(100)-oriented Al2Pd2Ce surface [P21/c] by ML-RPBE -> OH adsorption energy using the revised PBE functional of Hammer, Hansen and Nørskov -1.61 eV
Pd$_4$Ge$_5$ [P-4c2], (112)-oriented surface by an ML model of the study of adsorption in HSE06+D4 (starting from r²SCAN+rVV10's structures) -> E$_{ads}$ of CO (HSE06+D4) -0.77 eV
Ti$_3$Fe$_9$Si$_4$ [Pm], (001)-oriented surface by ML-RPBE -> RPBE-calculated carbon adsorption energy ΔE_C* 1.18 eV
LiMgAuGe$_3$ [P6$_3$mc], (11-20)-oriented surface by ML-RPBE -> RPBE-calculated hydrogen adsorption energy ΔE_H* -0.04 eV
ScMg$_5$Mn$_7$ [Imm2], (001)-oriented surface by an ML model of the study of adsorption in HSE06 (starting from r²SCAN's structures) -> H adsorption energy (HSE06) -0.68 eV
Zr2Ni [I4/mmm], (001) surface by an ML model of the study of adsorption in HSE06 (starting from r²SCAN's structures) -> H adsorption energy (HSE06) -0.85 eV
Ga$_6$AlSn [P4/mmm], (112)-oriented surface by ML-RPBE -> OH adsorption energy using the revised PBE functional of Hammer, Hansen and Nørskov -0.28 eV
Ir [Pm-3n], (100)-oriented surface by ML-DFT-r2SCAN -> E$_{ad}$ of S using r²SCAN -2.49 eV